Output of a DFT surrogate for known or invented materials (not first-principles results)

According to ML-PBE0, La6PuO12 in R-3 has a magnetic moment per atom of 0.096 μB/atom. According to ML-r2SCAN shifted to the HSE06 gap, Nb2Te3O11 in P21212 has a predicted optical absorption onset relative to Eg of 0.158 eV. At the ML-r²SCAN level, TmNiSi3 in Cmmm shows a C12 of 72 GPa. According to ML-r²SCAN, MnTe4Pd4Rh2 in P-4m2 has an absorptive part of the interband relative permittivity at 1.5 eV of 21.7.